{"compound": "Fm-3m SrS(100) on F-43m TiCoSb(110)", "method": "ML-r²SCAN+rVV10 with HSE06 band edges", "band offset VBM(SrS) − VBM(TiCoSb) [eV]": -2.16}
{"compound": "rhombohedral Ga2O3 (0001)/cubic PbSe (100) heterostructure", "method": "ML-r²SCAN+rVV10 with HSE06 band edges", "band offset VBM(Ga2O3) − VBM(PbSe) [eV]": -3.07}
{"compound": "orthorhombic BiVO4 (010)/orthorhombic BaSiN2 (010) heterostructure", "method": "ML-r²SCAN+rVV10 with HSE06 band edges", "band offset VBM(BiVO4) − VBM(BaSiN2) [eV]": -2.90}
{"compound": "Pm-3m CsCl(110) on Imma Zn2SnO4(001) [spinel (100)]", "method": "ML-r²SCAN+rVV10 with HSE06 band edges", "band offset VBM(CsCl) − VBM(Zn2SnO4) [eV]": -1.08}
{"compound": "tetragonal CdSnP2 (110)/cubic Si (111) heterostructure", "method": "ML-r²SCAN+rVV10 with HSE06 band edges", "band offset VBM(CdSnP2) − VBM(Si) [eV]": -0.33}
{"compound": "Fm-3m NaBr(110) on I-42d MgGeP2(110)", "method": "ML-r²SCAN+rVV10 with HSE06 band edges", "band offset VBM(NaBr) − VBM(MgGeP2) [eV]": -2.40}
{"compound": "tetragonal ZnF2 (101)/tetragonal AlGaAs2 (100) [zincblende (110)] heterostructure", "method": "ML-r²SCAN+rVV10 with HSE06 band edges", "band offset VBM(ZnF2) − VBM(AlGaAs2) [eV]": -4.61}
{"compound": "orthorhombic Ca3AsN (100)/orthorhombic LaRhO3 (001) heterostructure", "method": "ML-r²SCAN+rVV10 with HSE06 band edges", "band offset VBM(Ca3AsN) − VBM(LaRhO3) [eV]": 1.12}
{"compound": "I4122 CdAs2(100) on P42/mnm TiO2(101)", "method": "ML-r²SCAN+rVV10 with HSE06 band edges", "band offset VBM(CdAs2) − VBM(TiO2) [eV]": 2.52}
{"compound": "F-43m CdS(110) on P63/mmc BaNiO3(11-20)", "method": "ML-r²SCAN+rVV10 with HSE06 band edges", "band offset VBM(CdS) − VBM(BaNiO3) [eV]": 1.47}
{"compound": "rhombohedral B6O (0001)/tetragonal BaHI (001) heterostructure", "method": "ML-r²SCAN+rVV10 with HSE06 band edges", "band offset VBM(B6O) − VBM(BaHI) [eV]": -0.59}
{"compound": "orthorhombic CaSnO3 (010)/cubic Lu2O3 (100) heterostructure", "method": "ML-r²SCAN+rVV10 with HSE06 band edges", "band offset VBM(CaSnO3) − VBM(Lu2O3) [eV]": -0.51}
{"compound": "orthorhombic MoO3 (100)/orthorhombic AlGaN2 (010) [wurtzite (10-10)] heterostructure", "method": "ML-r²SCAN+rVV10 with HSE06 band edges", "band offset VBM(MoO3) − VBM(AlGaN2) [eV]": -1.68}
{"compound": "orthorhombic RuGa2 (001)/hexagonal MoSe2 (0001) heterostructure", "method": "ML-r²SCAN+rVV10 with HSE06 band edges", "band offset VBM(RuGa2) − VBM(MoSe2) [eV]": 1.07}
{"compound": "trigonal Ge2Sb2Te5 (0001)/monoclinic Al2Ge2O7 (11-1) heterostructure", "method": "ML-r²SCAN+rVV10 with HSE06 band edges", "band offset VBM(Ge2Sb2Te5) − VBM(Al2Ge2O7) [eV]": 4.13}
{"compound": "TiO2 (112) [I41/amd]/monoclinic Ta2O5 (111) heterostructure", "method": "ML-r²SCAN+rVV10 with HSE06 band edges", "band offset VBM(TiO2) − VBM(Ta2O5) [eV]": -0.13}
{"compound": "hexagonal BaAgSb (11-20)/orthorhombic RuAs2 (101) heterostructure", "method": "ML-r²SCAN+rVV10 with HSE06 band edges", "band offset VBM(BaAgSb) − VBM(RuAs2) [eV]": 0.39}
{"compound": "cubic MgO (100)/rhombohedral TlSbTe2 (0001) heterostructure", "method": "ML-r²SCAN+rVV10 with HSE06 band edges", "band offset VBM(MgO) − VBM(TlSbTe2) [eV]": -2.61}
{"compound": "tetragonal XeIF7 (112)/cubic RuSi (110) heterostructure", "method": "ML-r²SCAN+rVV10 with HSE06 band edges", "band offset VBM(XeIF7) − VBM(RuSi) [eV]": -2.71}
{"compound": "orthorhombic Bi2Al4O9 (100)/cubic CuCl (110) heterostructure", "method": "ML-r²SCAN+rVV10 with HSE06 band edges", "band offset VBM(Bi2Al4O9) − VBM(CuCl) [eV]": -1.69}
{"compound": "tetragonal YPO4 (100)/cubic BN (110) heterostructure", "method": "ML-r²SCAN+rVV10 with HSE06 band edges", "band offset VBM(YPO4) − VBM(BN) [eV]": -2.06}
{"compound": "trigonal MgBr2 (0001)/cubic Si (100) heterostructure, fit 2", "method": "ML-r²SCAN+rVV10 with HSE06 band edges", "band offset VBM(MgBr2) − VBM(Si) [eV]": -2.96}
{"compound": "rhombohedral CdCN2 (11-20)/tetragonal LaOF (100) heterostructure, fit 2", "method": "ML-r²SCAN+rVV10 with HSE06 band edges", "band offset VBM(CdCN2) − VBM(LaOF) [eV]": 1.50}
{"compound": "cubic K2S (111)/cubic CaSe (100) heterostructure", "method": "ML-r²SCAN+rVV10 with HSE06 band edges", "band offset VBM(K2S) − VBM(CaSe) [eV]": -0.29}